Crystal	Symmetry	Method	Predicted electronic band gap [eV]
ZrMnSr2O6	Fm-3m	ML-r2SCAN+U	2.38
Ir4TiTa	Fd-3m	ML-r2SCAN	0.00
LiHg2GaS4	I-42m	ML-r2SCAN+rVV10	1.36
Zr21Mn3AlIn21Pt14	Pmm2	ML-r2SCAN	0.00
AuTi4GeN2	P-6m2	ML-r2SCAN	0.00
Ba4Ca2Zn8Sn3Pb3	Cm	ML-r2SCAN	0.00
Ti4TaZr2Ge4B2	Pm	ML-r2SCAN	0.00
WGa2Al2Sc3N9	Cmm2	ML-r2SCAN	1.75